{"formula": "BaSrS₄", "sg": "C222, No. 21", "xc": "ML-rev-vdW-DF2", "volumetric mass density [g/cm^3]": 3.60}
{"formula": "LaZnS2", "sg": "P4mm", "xc": "ML-r²SCAN", "volumetric mass density [g/cm^3]": 4.95}
{"formula": "Nb₄Te₃Br₅", "sg": "P1, No. 1", "xc": "ML-r2SCAN+D4", "volumetric mass density [g/cm^3]": 5.99}
{"formula": "Pr2NiSn4", "sg": "Pnma", "xc": "ML-r²SCAN", "volumetric mass density [g/cm^3]": 7.68}
{"formula": "Rb₂TiAlSn₄", "sg": "Cc, No. 9", "xc": "ML-r²SCAN", "volumetric mass density [g/cm^3]": 4.67}
{"formula": "FeTa₃(AsO₄)₆", "sg": "R3, No. 146", "xc": "ML-r2SCAN+U", "volumetric mass density [g/cm^3]": 4.69}
{"formula": "Zr₂Nb₃MoB₁₂", "sg": "P4/mmm, No. 123", "xc": "ML-r²SCAN", "volumetric mass density [g/cm^3]": 6.60}
{"formula": "Ba₂BiAg₃O₆", "sg": "P4/mmm, No. 123", "xc": "ML-r²SCAN", "volumetric mass density [g/cm^3]": 7.24}
{"formula": "NaZn₂BO₄", "sg": "Pm, No. 6", "xc": "ML-HSE", "volumetric mass density [g/cm^3]": 4.28}
{"formula": "IrMg₄Ag₅", "sg": "P4/mmm, No. 123", "xc": "ML-r²SCAN", "volumetric mass density [g/cm^3]": 8.03}
{"formula": "Na4Li2TaTe3SeBr3", "sg": "P212121", "xc": "ML-r²SCAN", "volumetric mass density [g/cm^3]": 4.02}
{"formula": "LaZr3InF18", "sg": "P-3m1", "xc": "ML-r²SCAN", "volumetric mass density [g/cm^3]": 4.14}